| Crystal | Symmetry | Case | Method | Remark | Result |
|---|---|---|---|---|---|
| In3LaO6 | #1 | H interstitial | an ML model of the study of a defect (r2SCAN, against HSE06's band edges) | further charges may be stable | formation energy of the defect with the Fermi level at mid-gap, under growth conditions that favour it -0.36 eV |
| BiMgO5V | #14 | Er incorporated on the Bi sublattice, in the growth environment that most promotes this defect | ML-r2SCAN with HSE06 band edges | further charges may be stable | formation energy with the Fermi level at midgap 0.84 eV |
| Cr3FeLi12N8 | #7 | vacant N site, in the growth environment that most promotes this defect | ML-r2SCAN with HSE06 band edges | further charges may be stable | formation energy with the Fermi level at midgap 1.28 eV |
| Ca2SnO4 | Pbam | N on O's site, in the growth that favours it most | ML-r2SCAN with HSE06 band edges | further charges may be stable | formation energy with the Fermi level at midgap 2.85 eV |
| O3S9UW3 | #87 | Ta incorporated on the U sublattice | an ML model of the study of a defect (r2SCAN, against HSE06's band edges) | further charges may be stable | formation energy of the defect with the Fermi level at mid-gap, under growth conditions that favour it 1.67 eV |
| Sr2SiO4 | P21/c | Al on Si's site, in the growth that favours it most | ML-r2SCAN with HSE06 band edges | further charges may be stable | formation energy with the Fermi level at midgap -0.69 eV |
| Pt4Br5F11 | P1 | Pt on F's site, in the growth that favours it most | ML-r2SCAN with HSE06 band edges | further charges may be stable | formation energy with the Fermi level at midgap 1.81 eV |
| Ca6Bi2H20W2C9N4 | #2 | vacant W site, in the growth environment that most promotes this defect | ML-r2SCAN+rVV10 with HSE06 band edges | further charges may be stable | formation energy with the Fermi level at midgap 3.39 eV |